{"formula": "Ni-Pd-Al compound NiPd2Al3", "sg": "P4/mmm", "xc": "ML-DFT-r2SCAN", "estimated band gap [eV]": 0.00}
{"formula": "yttrium copper nickel phosphide (Y2Cu9Ni15P28)", "sg": "P-1", "xc": "ML-DFT-r2SCAN", "estimated band gap [eV]": 0.00}